These calculated values have been blurred a little, so none is exact.

The short answer is that the approximate r²SCAN ΔE_m for 3D migration for Mo_i diffusion in SeZn (#216, zinc-blende, +1 charge state, unpaired electrons: 1) (remark: The search reached its limit of time before it had tried every likely hop, so a lower path is likelier than usual; If the spin changes on the way, to 3 unpaired electrons, the barrier in r2SCAN could be as low as 0.98 eV; If the spin changes on the way, to 5 unpaired electrons, the barrier in r2SCAN could be as low as 0.67 eV) is about 1.46 eV.
For a system consisting of O migration by the vacancy mechanism in GaN (P63mc, wurtzite, on N's site, paired with a vacancy of N, charge +2) (remark: The guest and the vacancy have formal charges of one sign, so they may repel, and be kept together only by the definition), the approximate HSE ΔE_m for migration in the (0 0 1) plane is about 4.21 eV.
The table lists the approximate r²SCAN migration energy along [0 0 1] for Ta_i diffusion in N4Si3 (#176, β-phase, +2 charge state, unpaired electrons: 3) as about 1.5 eV.
Approximate HSE predicts the ΔE_m for 3D migration for Ni_i diffusion in InP (#216, zinc-blende, neutral) to be about 0.4 eV.
We report the approximate HSE ΔE_m for migration in the (0 0 1) plane for N_i diffusion in MoS2 (#194, bulk 2H, neutral, unpaired electrons: 1) as 2.26 eV.
Approximate HSE | Si migration by the interstitial mechanism in AlN (P63mc, wurtzite, charge 0) | ΔE_m for migration in the (0 0 1) plane | 0.39 eV
Turning to diffusion of the Si_B-V_B complex in BN (#216, zinc-blende, -2 charge state), the approximate r²SCAN ΔE_m for 3D migration amounts to 3.65 eV.
For H_i diffusion in O2Si (#154, α-quartz, +1 charge state), the approximate HSE migration energy along [0 0 1] is about 0.7 eV.
Estimated migration energy along [0 0 1] for Ta migration by the vacancy mechanism in HfO2 (Pca21, polar orthorhombic, on Hf's site, paired with a vacancy of Hf, charge -3) (approximate r²SCAN): 2.99 eV.
We report the approximate HSE ΔE_m for migration in the (0 0 1) plane for diffusion of the B_Si-V_Si complex in CSi (#186, 4H, neutral, unpaired electrons: 1) as 6.71 eV.
Approximate r²SCAN predicts the migration energy along [1 0 0] for Pd_i diffusion in ordered Hf0.5Zr0.5O2 (#7, ordered ferroelectric, neutral) to be 0.8 eV.
System: H_i diffusion in La2O3 (#164, hexagonal, +1 charge state); functional: approximate r²SCAN; ΔE_m for migration in the (0 0 1) plane: 0.45 eV.
Here the ΔE_m for 3D migration for In_i diffusion in AlLaO3 (#167, rhombohedral, +3 charge state) (remark: The lowest form distorts the whole of the smaller supercell, so paths through it had only the larger one's lighter search) is given by approximate r²SCAN as about 2.0 eV.
Evaluating the ΔE_m for 3D migration for diffusion of the As_Si-V_Si complex in NiSi2 (#225, fluorite-type) with approximate r²SCAN gives about 1.39 eV.
With approximate HSE, the ΔE_m for 3D migration for Ni_i diffusion in CaF2 (#225, fluorite-type, +2 charge state, unpaired electrons: 2) is 1.73 eV.
The entry for diffusion of the Si_Zn-V_Zn complex in OZn (#186, wurtzite, neutral) records the approximate r²SCAN ΔE_m for migration in the (0 0 1) plane as 2.41 eV.
Approximate r²SCAN predicts the ΔE_m for migration in the (0 0 1) plane for diffusion of the S_O-V_O complex in OSn (#129, tetragonal, +2 charge state) to be 0.7 eV.
